# Properties predicted by machine learning for known or invented materials (not calculations)

With ML-r²SCAN with HSE06 band edges, we obtain for a nitrogen-for-oxygen substitution (N_O) in CaHNaO4Si in #4 (growth conditions giving the lowest defect formation energy) (remark: further charges may be stable) a formation energy with the Fermi level at midgap of 3.31 eV.
Calculations on interstitial hydrogen (H_i) in O3SSr in #11 with an ML model of the study of a defect (r²SCAN, against HSE06's band edges) (remark: further charges may be stable) yield a defect formation enthalpy at mid-gap E_F under the growth conditions most favourable to the defect of 1.90 eV.